Er3CoNi2B12 [P2/m, No. 10] by ML-r2SCAN -> bulk modulus B0 214 GPa
Na3CuTa2Sb2O12 [R-3, No. 148] by ML-HSE06 -> estimated energy gap 2.09 eV
CuGa2VN4 [Pmn21, No. 31] by ML-r2SCAN -> electron effective mass m* 1.72 m0
ZrTiIn3S8 [P-42m] by ML-r2SCAN+rVV10 -> direction-averaged coefficient of linear thermal expansion (CLTE) at 300 K 8.4 ppm/K
ordered RhSi0.5Ge0.5 [Pmmn, No. 59] by ML-r2SCAN -> estimated energy gap 0.00 eV
monolayer Sb2Te3 on As(01-12) by ML-r2SCAN+rVV10 with HSE06 band edges (remark: this method failed a lab check) -> Schottky barrier to the conduction band -0.04 eV
MgAl2SiN4 [I-42m, No. 121], (110) slab, from the bulk band edges by ML-r2SCAN -> ionisation energy 6.13 eV
ordered CdTe0.75Se0.25 [R3m, No. 160], H interstitial (H_i), at the chemical potential limit most favorable to the defect by ML-r2SCAN+rVV10 with HSE06 band edges (remark: further charges may be stable) -> formation energy (EF = Eg/2) 1.64 eV
HoBi2O4I [P4/mmm], (112) surface, from the bulk band edges by ML-r2SCAN (remark: 4f levels left out) -> ionisation energy 5.77 eV
Cu2CdPtTeSe3 [Cm, No. 8], Cu vacancy diffusion, ion charge: 1, path: the easiest by ML-r2SCAN on a learned potential's paths -> migration energy 0.80 eV
crystalline TaZrC2/a-ZrO2 stack, with 4.5 interfacial O atoms per nm² by ML-r2SCAN (remark: a learned potential made the glass) -> W_sep (unrelaxed) 3.70 J m-2
CaIrO3 [Cmcm], Ca migration by the interstitial mechanism, path: the easiest by ML-r2SCAN on a learned potential's paths -> migration energy 1.10 eV
Ca3GaAs3 [Pnma], (301) surface by ML-RPBE -> RPBE adsorption energy of H 0.41 eV
InRe4C14O14I3 [P-1, No. 2], (110) slab, from the bulk band edges by ML-HSE06 -> ionisation energy 6.53 eV
Sr2GaAlSe5 [Cmc21, No. 36], N-for-Se substitution (NSe), at the chemical potential limit most favorable to the defect by ML-r2SCAN+rVV10 with HSE06 band edges (remark: further charges may be stable) -> formation energy (EF = Eg/2) 2.59 eV
Cu2SnPS4F [P212121] by ML-HSE06 -> estimated energy gap 2.24 eV
Ra2Sr4La3Sb7 [P63/mcm] by ML-HSE06 -> estimated energy gap 0.50 eV
LaPtZnAl2 [P4/nmm] by ML-r2SCAN -> rigidity modulus 38.5 GPa
1L ZrSe2 on a PtTe electrode by ML-r2SCAN+rVV10 -> Wad (unrelaxed) 0.30 J m-2
amorphous Al26.8Si7.5Ga3.8Hf3.8O37.8N20.4 by ML-r2SCAN+rVV10 (remark: a learned potential made the glass) -> Young's modulus (Y) 170 GPa
AuCu3 contact on InGaAs2(001) by ML-r2SCAN with HSE06 band edges (remark: this method failed a lab check) -> Schottky barrier to the conduction band 0.02 eV
MgAl2B28 [P1, No. 1] by ML-r2SCAN -> hole effective mass 1.22 m0
Pb2ScSbO6 (lead scandium antimonate) [R3, No. 146], (02-21) slab, from the bulk band edges by ML-HSE06 -> ionisation energy 6.54 eV
1L ZrNCl on a Pd(100) electrode by ML-r2SCAN+rVV10 -> Wad (unrelaxed) 0.57 J m-2
NaHf3Ga7N11 [R3m, No. 160], (11-20) slab by ML-r2SCAN -> surface formation energy 1.71 J m-2
a-As0.8Ca0.2O1.4/4H-SiC by ML-r2SCAN with hybrid band edges (remark: a learned potential made the glass; this method failed a lab check) -> conduction band offset (As0.8Ca0.2O1.4 minus 4H-SiC) 0.72 eV
C4H11N2O6P [P21] by ML-DD-r2SCANH with spin-orbit coupling -> estimated energy gap 9.10 eV
trigonal GeO2(10-11) with an orthorhombic ZnAs(001) overlayer by ML-r2SCAN+rVV10 (remark: this method failed a lab check) -> separation work 1.24 J m-2
Sr4Ge4Se7S [P-1] by ML-r2SCAN -> bulk modulus B0 35.1 GPa
MgSnP2O7 [P21/c, No. 14] by ML-DD-RSH-CAM with spin-orbit coupling -> estimated energy gap 6.41 eV
NiCu2Al2 [C2/c] by ML-r2SCAN -> bare plasma frequency ωpl 5.82 eV
W3N [R32], (0001) surface by an ML model of the study of adsorption in HSE06 (starting from r2SCAN's structures) -> CO adsorption energy (HSE06) -2.01 eV